{"compound": "Ca2O2(O2)", "space_group": "C2/m", "method": "ML-r²SCAN", "density [g/cm³]": 3.21}
{"compound": "Sc10Zn2P4AuSe3", "space_group": "Cmcm", "method": "ML-r²SCAN", "bulk over shear modulus": 1.77}
{"compound": "Pt5AuAs2", "space_group": "Immm", "method": "ML-r²SCAN", "width of hyperbolic range [eV]": 0.000}
{"compound": "Ba2Sr2Cd3Sn3O2", "space_group": "Cm", "method": "ML-r²SCAN", "reflectance (550 nm) [%]": 46.9}